ML-hybrid DFT (HSE06) predicts that the (0001) surface plane of PtNa2TeO6 (No. 163) (from the bulk band edges) has an E_vac − E_VBM of 5.33 eV.

ML-hybrid DFT (HSE06) gives the (031) surface plane of AgCs2I3 (No. 62) (from the bulk band edges) an E_vac − E_VBM of 5.68 eV.

ML-hybrid DFT (HSE06) gives the (30-1) surface plane of Fe9CuO10 (No. 12) (from the bulk band edges) an E_vac − E_VBM of 4.34 eV.

ML-DFT (r2SCAN) gives the (101) surface of LiBC2O6 (I-42d) (from the bulk band edges) an E_vac − E_VBM of 8.29 eV.

ML-r2SCAN+U gives the (11-26) surface of Y2(SO4)3 (R-3c) (from the bulk band edges) an E_vac − E_VBM of 8.12 eV.

ML-hybrid DFT (HSE06) predicts that the (100) surface of Li2HfS3 (Cmc21) (from the bulk band edges) has an E_vac − E_VBM of 6.33 eV.

ML-hybrid DFT (HSE06) gives the (100) surface of NbVO5 (Pa-3) (from the bulk band edges) an E_vac − E_VBM of 9.84 eV.

ML-DFT (r2SCAN) predicts that the (010) surface plane of PtF4 (platinum(IV) fluoride) (No. 43) (from the bulk band edges) has an E_vac − E_VBM of 9.85 eV.

ML-hybrid DFT (HSE06) gives the (0001) surface plane of ScAgSe2 (No. 166) (from the bulk band edges) an E_vac − E_VBM of 4.55 eV.

ML-hybrid DFT (HSE06) gives the (110) surface plane of GdRb3As2S8 (No. 15) (from the bulk band edges) an E_vac − E_VBM of 6.12 eV.

ML-hybrid DFT (HSE06) predicts that the (111) surface of Cs2PtH6 (Fm-3m) (from the bulk band edges) has an E_vac − E_VBM of 5.63 eV.

ML-DFT (r2SCAN) predicts that the (111) surface plane of Ag2SO3 (silver(I) sulfite) (No. 14) (from the bulk band edges) has an E_vac − E_VBM of 5.90 eV.

ML-DFT (r2SCAN) gives the (33-1) surface plane of Sc3Cs3Te2O6 (No. 9) (from the bulk band edges) an E_vac − E_VBM of 3.39 eV.

ML-hybrid DFT (HSE06) gives the (10-1) surface of MgOs2O6 (C2/m) (from the bulk band edges) an E_vac − E_VBM of 7.08 eV.

ML-r2SCAN+rVV10 gives the (110) surface plane of BiAgRb2 (No. 63) (from the bulk band edges) an E_vac − E_VBM of 2.49 eV.

ML-hybrid DFT (HSE06) predicts that the (001) surface plane of Al3Ga2B3O12 (No. 14) (from the bulk band edges) has an E_vac − E_VBM of 9.06 eV.